Note: every value here is a machine-learned estimate of the named method's result; none was calculated or measured. Some random noise has been added.

For the CuPd(110)-on-Mo2N(001) interface carrying 9.7 atoms of F per square nanometre (remark: not checked against measurements), we find the estimated r²SCAN film-substrate work of separation (including relaxation, with the impurity remaining on the surface where it is more stable) to be 0.4 J/m2.
The predicted relaxed work of separation (cost per unit area of detaching the film, with the impurity on the more favourable face) for TiN(110) coated with Au(111), with an amount of Cl equivalent to 0.45 ML at the boundary (remark: not checked against measurements), using estimated r²SCAN, is 0.01 J/m2.
Checked the estimated r²SCAN+rVV10 interfacial work of separation for WB(112) covered first with 10.4 atoms/nm² of S and then with TiN(001) (remark: this method has passed no lab check, and failed one on pairs that react) and got about 1.20 J/m2.
With the estimated r²SCAN functional, the impurity-modified work of separation for N-terminated Ta2N(-12-11) coated with NiAl(110), with 13.7 atoms/nm² of Cl at the boundary (remark: not checked against measurements) works out to 1.5 J/m2.
The estimated r²SCAN value of the interfacial work of separation for the Mo(110)/rock salt-structured TaN(001) stack with 1.0e15 Cr atoms per square centimetre between the layers (remark: not checked against measurements) is 3.9 J/m2.
Estimated r²SCAN | an overlayer of Sb(0001) on TaSi2(10-11) with S at a coverage of 1/2 ML at the buried interface (remark: not checked against measurements) | relaxed interfacial work of separation | about 0.2 J/m2
For Cr(110) in contact with NbN(110) across an interface containing S impurities at 1.0e15 cm⁻² (remark: not checked against measurements), estimated r²SCAN gives the relaxed film-substrate work of separation as about 1.6 J/m2.
